Formula  Space group  System  Method  Valence band maximum below the vacuum level [eV]
ReB$_6$O$_{12}$  P-1  (031) face  ML-r2SCAN+rVV10  6.36